formula, symmetry, theory, bulk modulus [GPa]
Sn-Cu-Mo compound Sn4Cu3Mo2, "P-1, No. 2", ML-r2SCAN, 111
ordered Sb2Se0.5S2.5, "Pmn2_1, No. 31", ML-r2SCAN+rVV10, 25.7
barium scandium oxide BaScO3, "P4/mbm, No. 127", ML-r2SCAN, 124
Hf3TiC2As2, P3m1, ML-r2SCAN, 175
Au3Ce4Pt6Sn3Y6, "Immm, No. 71", ML-r2SCAN, 89
zirconium osmium boride Zr3Os7B2, "R-3m, No. 166", ML-r2SCAN, 281
AsFe2Li5S6Te2, "P2, No. 3", ML-r2SCAN+rVV10, 30.6
K2NpO4, I4/mmm, ML-r2SCAN+U, 63
Tb-Cu-Al compound Tb2CuAl8, "P4/mmm, No. 123", ML-r2SCAN, 87
calcium palladium germanide Ca3Pd3Ge2, "Pnma, No. 62", ML-r2SCAN, 70
Pt-Ti compound Pt5Ti, "Cmmm, No. 65", ML-r2SCAN, 260
Hf-Pt-Ni compound HfPtNi, "Cmcm, No. 63", ML-r2SCAN, 198
C12H24MgO2, "P-1, No. 2", ML-r2SCAN+rVV10, 11.6
Ta-Nb-Ni-Ir compound TaNbNi6Ir2, "C2, No. 5", ML-r2SCAN, 257
Ba7BeNb8O48Ta8, "P-1, No. 2", ML-r2SCAN+U, 101
Y-Pt-Be compound YPt3Be2, "P-1, No. 2", ML-r2SCAN, 160
ordered Zr0.5Ti2.5V, "I4/mmm, No. 139", ML-r2SCAN, 104
CIn11Mo12O48, "Cmmm, No. 65", ML-r2SCAN+U, 206
magnesium rhodium iridium oxide MgRhIr2O8, "Immm, No. 71", ML-r2SCAN, 219
FeIr15Si8, F-43m, ML-PBEsol, 282
Co2GaB, Amm2, ML-r2SCAN, 208
copper cadmium oxide CuCdO2, "Pnnm, No. 58", ML-r2SCAN+U, 136
Li3Ca3In8, Immm, ML-r2SCAN+rVV10, 42.0
La-Y-In compound La2YIn, "P4/mmm, No. 123", ML-r2SCAN, 39.7